Approximate values from a learned model for real and hypothetical materials (not first-principles results).

[ML-r2SCAN+rVV10 with HSE06 band edges] Al(111)/SrN2O6(111) (remark: this method failed a lab check): Schottky barrier height for electrons = 1.0 eV
[ML-r2SCAN+rVV10 with HSE06 band edges] Ir2P(110)/CuInTe2(110), coincidence cell 2 (remark: this method failed a lab check): Schottky barrier height for electrons = 0.3 eV
[ML-r2SCAN+rVV10 with HSE06 band edges] NdMg2(100)/Lu2O3(110) (remark: this method failed a lab check; 4f levels left out): Schottky barrier height for electrons = 1.1 eV
[ML-r2SCAN+rVV10 with HSE06 band edges] Pd3Sn(111)/trigonal La2O3(0001) (remark: this method failed a lab check): Schottky barrier height for electrons = 2.7 eV
[ML-r2SCAN+rVV10 with HSE06 band edges] Fd-3m LaNi2(110) on P63mc AlN(0001)A (remark: this method failed a lab check): Schottky barrier height for electrons = 2.7 eV
[ML-r2SCAN+rVV10 with HSE06 band edges] NiSb2(101)/NaRhO2(10-14) (remark: this method failed a lab check): Schottky barrier height for electrons = 2.1 eV
[ML-r2SCAN+rVV10 with HSE06 band edges] α-W(110)/Sc4C3(100) (remark: this method failed a lab check): Schottky barrier height for electrons = 0.7 eV
[ML-r2SCAN+rVV10 with HSE06 band edges] TiH2(101)/Cu3VSe4(100) (remark: this method failed a lab check): Schottky barrier height for electrons = 0.6 eV
[ML-r2SCAN+rVV10 with HSE06 band edges] SrSn(111)/rhombohedral GeTe(11-20) (remark: this method failed a lab check): Schottky barrier height for electrons = 0.5 eV
[ML-r2SCAN+rVV10 with HSE06 band edges] I4/mmm WSi2(001) on Pnma GeSe(100) (remark: this method failed a lab check): Schottky barrier height for electrons = 0.6 eV
[ML-r2SCAN+rVV10 with HSE06 band edges] NbSe3(001)/Y2SiO5(10-1) (remark: this method failed a lab check): Schottky barrier height for electrons = 3.4 eV
[ML-r2SCAN+rVV10 with HSE06 band edges] P6/mmm FeSn(0001) on Pmc21 AlGaN2(100) [wurtzite (11-20)] (remark: this method failed a lab check): Schottky barrier height for electrons = 2.0 eV
[ML-r2SCAN+rVV10 with HSE06 band edges] P-62m TaN(10-11) on R-3m Sr3P2O8(0001) (remark: this method failed a lab check): Schottky barrier height for electrons = 3.3 eV
[ML-r2SCAN+rVV10 with HSE06 band edges] P6/mmm BaAg5(11-21) on Fm-3m K2Te(110) (remark: this method failed a lab check): Schottky barrier height for electrons = 0.7 eV
[ML-r2SCAN+rVV10 with HSE06 band edges] Fm-3m InTe(100) on R-3m Sr3V2O8(0001) (remark: this method failed a lab check): Schottky barrier height for electrons = 2.8 eV
[ML-r2SCAN+rVV10 with HSE06 band edges] R-3m Bi(01-12) on R3m KNO3(11-20) (remark: this method failed a lab check): Schottky barrier height for electrons = 1.1 eV
[ML-r2SCAN+rVV10 with HSE06 band edges] P63/mmc Ru(0001) on Immm Na2PtO2(001) (remark: this method failed a lab check): Schottky barrier height for electrons = 2.4 eV
[ML-r2SCAN+rVV10 with HSE06 band edges] TiSb2(110)/BaMg2As2(10-11) (remark: this method failed a lab check): Schottky barrier height for electrons = 0.8 eV
[ML-r2SCAN+rVV10 with HSE06 band edges] MoB2(10-11)/tetragonal BaTiO3(100) (remark: this method failed a lab check): Schottky barrier height for electrons = 0.3 eV
[ML-r2SCAN+rVV10 with HSE06 band edges] Co2FeSi(110)/PbTi3O7(001) (remark: this method failed a lab check): Schottky barrier height for electrons = 0.9 eV
[ML-r2SCAN+rVV10 with HSE06 band edges] PrHg(100)/ThS2(001), coincidence cell 2 (remark: this method failed a lab check; 4f levels left out): Schottky barrier height for electrons = -0.2 eV
[ML-r2SCAN+rVV10 with HSE06 band edges] Ir(110)/Bi2O3(10-1) (remark: this method failed a lab check): Schottky barrier height for electrons = 1.4 eV
[ML-r2SCAN+rVV10 with HSE06 band edges] Fm-3m TiN(100) on R-3m Bi2GeTe4(0001) (remark: this method failed a lab check): Schottky barrier height for electrons = -0.7 eV
[ML-r2SCAN+rVV10 with HSE06 band edges] I41/amd YSi2(001) on Fd-3m La2Hf2O7(110) (remark: this method failed a lab check): Schottky barrier height for electrons = 2.0 eV
[ML-r2SCAN+rVV10 with HSE06 band edges] NiGe(101)/tetragonal GeO2(100), coincidence cell 2 (remark: this method failed a lab check): Schottky barrier height for electrons = 0.1 eV
[ML-r2SCAN+rVV10 with HSE06 band edges] W2C(010)/SrZn2P2(0001) (remark: this method failed a lab check): Schottky barrier height for electrons = 0.5 eV
[ML-r2SCAN+rVV10 with HSE06 band edges] MoSi2(001)/MgO2H2(0001) (remark: this method failed a lab check): Schottky barrier height for electrons = 5.0 eV
[ML-r2SCAN+rVV10 with HSE06 band edges] Ta(110)/Ca4As2O(001) (remark: this method failed a lab check): Schottky barrier height for electrons = 0.0 eV
[ML-r2SCAN+rVV10 with HSE06 band edges] ZrB2(0001)/AlInN2(110) [wurtzite (10-10)], coincidence cell 2 (remark: this method failed a lab check): Schottky barrier height for electrons = 0.2 eV
[ML-r2SCAN+rVV10 with HSE06 band edges] CoPt(001)/TiO2(100) (P42/mnm), coincidence cell 3 (remark: this method failed a lab check): Schottky barrier height for electrons = 0.5 eV
[ML-r2SCAN+rVV10 with HSE06 band edges] TiAl(110)/BaCu2S2(101) (remark: this method failed a lab check): Schottky barrier height for electrons = 1.0 eV
[ML-r2SCAN+rVV10 with HSE06 band edges] Ru2B3(10-12)/CuInSe2(101) (remark: this method failed a lab check): Schottky barrier height for electrons = 0.0 eV